Machine-learning estimates, not calculations

## monoclinic Ga2O3, S–Nb defect pair (S_{O}–Nb_{Ga})
surrogate HSE results
E_b (positive means attraction) for Nb_{Ga}⁺² + S_{O}⁰ → (Nb_{Ga}–S_{O})⁺²: -0.27 eV

## α-Al2O3 (space group #167), vanadium interstitial next to Si incorporated on the Al sublattice
ML-estimated HSE results
E_b (positive means attraction) for Si_{Al}⁻² + vanadium_{i}⁻¹ → (Si_{Al}–vanadium_{i})⁻³: 2.26 eV

## CuAu-I ordered InGaAs2 (space group P-4m2), Hf on Ga's site next to interstitial C, an ordered alloy
ML-HSE results
E_b (positive means attraction) for Hf_{Ga}⁺¹ + C_{i}⁰ → (Hf_{Ga}–C_{i})⁺¹: 0.42 eV

## HfO4Zr (space group #7), Y–Ag defect pair (Y_{Zr}–Ag_{Zr}), chemically ordered alloy
surrogate HSE results
E_b (positive means attraction) for Ag_{Zr}⁰ + Y_{Zr}⁻¹ → (Ag_{Zr}–Y_{Zr})⁻¹: 0.46 eV